Estimates for ideal, clean interfaces

At the estimated r2SCAN+rVV10 level, cubic Rb2SnCl6(100) on tetragonal Ba4As2O(001) shows a W_sep of 0.29 J m⁻².
At the estimated r2SCAN+rVV10 level, monoclinic Ir4Si5(001) on cubic LaPb3(100) shows a W_sep of 2.04 J m⁻².
According to estimated r2SCAN+rVV10, hexagonal Hf5Si3(10-11) on cubic YH2(111) has a W_sep of 1.93 J m⁻².
According to estimated r2SCAN+rVV10, P63/mmc Ti(10-10) on P63/mmc Sc2O2S(0001) (remark: this method failed a lab check: work of separation) has a W_sep of 2.04 J m⁻².
At the estimated r2SCAN+rVV10 level, cubic TiN(100) on CsCl-type NdCd(110) shows a W_sep of 1.54 J m⁻².
At the estimated r2SCAN+rVV10 level, Fm-3m Co2FeAl(110) on Cmcm Fe3Al2Si4(010) shows a W_sep of 3.37 J m⁻².
At the estimated r2SCAN+rVV10 level, tetragonal NbP(001) on cubic NaF(100) (remark: this method failed a lab check: work of separation) shows a W_sep of 1.2 J m⁻².
According to estimated r2SCAN+rVV10, the rutile-structured GeO2(100)–Cu3Au(111) interface (remark: this method failed a lab check: a work of adhesion's change between two substrates) has a W_sep of 0.7 J m⁻².
At the estimated r2SCAN+rVV10 level, the CaZrO3(001)–Pt(111) interface (remark: this method failed a lab check: a work of adhesion's change between two substrates) shows a W_sep of 1.41 J m⁻².
According to estimated r2SCAN+rVV10, P4/mmm TiAl(001) on Pm-3m Mg3NF3(100) (remark: this method failed a lab check: work of separation) has a W_sep of 1.47 J m⁻².
According to estimated r2SCAN+rVV10, hexagonal Pd2Ge(10-10) on NaCl-type HoS(100) has a W_sep of 1.92 J m⁻².
At the estimated r2SCAN+rVV10 level, tetragonal TiAl(001) on orthorhombic Pt3Ge2(100) shows a W_sep of 4.51 J m⁻².
At the estimated r2SCAN+rVV10 level, tetragonal Sn(101) on half-Heusler VFeSb(110) (remark: this method failed a lab check: work of separation) shows a W_sep of 1.99 J m⁻².
According to estimated r2SCAN+rVV10, tetragonal Nb3B2(110) on cubic HfPdSn(110) (remark: this method failed a lab check: work of separation) has a W_sep of 4.03 J m⁻².
According to estimated r2SCAN+rVV10, tetragonal ZrS(001) on orthorhombic InGaN2(100) [wurtzite (11-20)] (remark: this method failed a lab check: work of separation) has a W_sep of 0.81 J m⁻².
At the estimated r2SCAN+rVV10 level, AlB2-type YbSi2(10-11) on L21 Co2FeAl(110) shows a W_sep of 3.14 J m⁻².
At the estimated r2SCAN+rVV10 level, fcc Rh(100) on tetragonal CuAl2(211) shows a W_sep of 5.28 J m⁻².
According to estimated r2SCAN+rVV10, Ir(001) on MoO2(−101) (tugarinovite structure) (remark: this method has passed no lab check, and failed one on pairs that react) has a W_sep of 2.41 J m⁻².
At the estimated r2SCAN+rVV10 level, trigonal Ag2F(01-11) on δ-Ni2Si(001) shows a W_sep of 1.95 J m⁻².
At the estimated r2SCAN+rVV10 level, tetragonal SnO2(110) on tetragonal Rb2HgO2(001) shows a W_sep of 0.46 J m⁻².
At the estimated r2SCAN+rVV10 level, Fm-3m ScSe(100) on I-42d AgGaSe2(101) (remark: this method failed a lab check: work of separation) shows a W_sep of 0.85 J m⁻².
According to estimated r2SCAN+rVV10, body-centered tetragonal In(101) on cubic RuAl(110) has a W_sep of 2.79 J m⁻².
According to estimated r2SCAN+rVV10, Pnnm Pd2B(101) on P-6m2 MoP(0001) has a W_sep of 4.4 J m⁻².
At the estimated r2SCAN+rVV10 level, cubic LuS(100) on orthorhombic PdSi(101) shows a W_sep of 1.89 J m⁻².